Surrogate-model predictions

Task: estimate the estimated r2SCAN+rVV10 result for hexagonal cobalt (10-11) on a titanium disilicide (010) (Fddd) substrate.
Answer: work of separation per unit area 3.9 J/m^2

Task: estimate the estimated r2SCAN+rVV10 result for potassium magnesium hydride (110) on a zinc aluminate (110) substrate.
Answer: work of separation per unit area 2.2 J/m^2